# Values estimated by a neural network for materials that may not exist (not calculations)

Q: What does ML-r²SCAN give for W<sub>3</sub>Ga (P4/nmm)?
A: The B<sub>0</sub> is 245 GPa.

Task: estimate the ML-r²SCAN result for the Al<sub>3</sub>Pb/amorphous HfO<sub>2</sub> interface (remark: a learned potential made the glass; this method failed a lab check).
Answer: effective gate work function φ<sub>m</sub>,eff 3.50 eV